Estimates, from a fitted model

# ML-estimated linear thermal expansion coefficient [10⁻⁶ K⁻¹]; ML-estimated modulus of compression [GPa]; ML-estimated average atomic volume [Å³/atom]; ML-estimated Debye temperature [kelvins]; ML-estimated shear modulus [gigapascals]
Tb6Al2Sn6PtO25 7.2, 183, 12.5, 467, 78
orthorhombic GaCoO3 (Pna21) 8.5, 202, 9.5, 553, 90
tetragonal Sn0.6Sb0.4 (I4/mmm) 17.6, 44.1, 29, 197, 23
Cs3MnH5 25.2, 11.4, 24, 167, 8
FeCoO3 9.1, 223, 9.5, 579, 90
AsMo2FeS3O5 10.7, 41.9, 17.6, 284, 22
tetragonal GeMoO4 (I41/amd) 5.3, 210, 10.6, 593, 100
MnCu2O4 9.3, 132, 10.2, 428, 51
Fe2Sb 21.4, 105, 15.4, 257, 31
CrGa2 19.6, 90, 14.8, 330, 46
Ti0.56V0.44PbO3 8.0, 72, 13.2, 295, 42
I3Na2O9Rb 34.3, 28.1, 16.6, 243, 16
Be2GeS4 8.5, 71, 17.7, 449, 38
ScCoSi2C 9.1, 153, 12.8, 554, 80
rhombohedral VGa2Ag (R-3m) 14.9, 114, 15.4, 335, 56
Mg2CO4 12.2, 110, 9.6, 687, 64
monoclinic NaIr (P21/c) 18.8, 90, 18.5, 231, 38
TbW6S8 9.6, 114, 18.1, 292, 54
Hg0.85Cd0.15Te 5.2, 42.9, 34, 139, 14
Zr3MnAu 10.1, 125, 19.6, 251, 52
NbGa2Ge2Rh5 10.8, 201, 14.4, 318, 76
ErV2 8.1, 89, 18.8, 206, 26
Ge2Rh 12.5, 151, 15.9, 340, 60
Mg(CN)2 6.7, 25.2, 18.0, 279, 11